Estimated by a model fitted to DFT

{"compound": "I4/mmm La2BiO2(101) on I4/m Hf5Te4(110)", "method": "ML-estimated r2SCAN+rVV10", "work of separation [J/m²]": 1.14}
{"compound": "Fm-3m La(100) on Fddd TiGe2(001)", "method": "ML-estimated r2SCAN+rVV10", "work of separation [J/m²]": 2.55}
{"compound": "Ta(110) on a HfTe2(0001) substrate", "method": "ML-estimated r2SCAN+rVV10", "work of separation [J/m²]": 1.55}
{"compound": "AgScSe2(0001) on a Pr2O2S(0001) substrate", "method": "ML-estimated r2SCAN+rVV10", "work of separation [J/m²]": 0.97}
{"compound": "Im-3m Cs(110) on Fm-3m TbTe(100)", "method": "ML-estimated r2SCAN+rVV10", "work of separation [J/m²]": 0.48}
{"compound": "triclinic HfZrO4(101) [baddeleyite (-101)] on a Ba3P14(010) substrate", "method": "ML-estimated r2SCAN+rVV10", "work of separation [J/m²]": 0.77}
{"compound": "Pnnm PtGe2(110) on Pm-3m ThRh3(100)", "method": "ML-estimated r2SCAN+rVV10", "work of separation [J/m²]": 4.33}
{"compound": "IrO2(100) on a Pd2Ge(10-10) substrate", "method": "ML-estimated r2SCAN+rVV10", "work of separation [J/m²]": 2.16}
{"compound": "CuAu(110) on a BaTe2(112) substrate", "method": "ML-estimated r2SCAN+rVV10", "remark": "this method failed a lab check: work of separation", "work of separation [J/m²]": 1.16}
{"compound": "NdS(100) on a Ba3P2O8(0001) substrate", "method": "ML-estimated r2SCAN+rVV10", "remark": "this method failed a lab check: work of separation", "work of separation [J/m²]": 0.5}
{"compound": "CuAu(101)/rock salt-structured NbC(001) interface", "method": "ML-estimated r2SCAN+rVV10", "remark": "this method has passed no lab check, and failed one on pairs that react", "work of separation [J/m²]": 1.95}
{"compound": "Pm-3n Nb3Ge(111) on P63/mmc Re(0001)", "method": "ML-estimated r2SCAN+rVV10", "work of separation [J/m²]": 4.2}
{"compound": "Im-3m Li(110) on Ibam Ba2ZnAs2(010)", "method": "ML-estimated r2SCAN+rVV10", "remark": "this method failed a lab check: work of separation", "work of separation [J/m²]": 0.64}
{"compound": "Pm-3m BaMoO3(110) on Fm-3m SnTe(110)", "method": "ML-estimated r2SCAN+rVV10", "remark": "this method failed a lab check: work of separation", "work of separation [J/m²]": 0.62}
{"compound": "W(110)/delafossite-structured PdCoO2(01−12) interface", "method": "ML-estimated r2SCAN+rVV10", "remark": "this method has passed no lab check, and failed one on pairs that react", "work of separation [J/m²]": 3.6}
{"compound": "V3S(110) on a Nb3Si2(100) substrate", "method": "ML-estimated r2SCAN+rVV10", "work of separation [J/m²]": 3.56}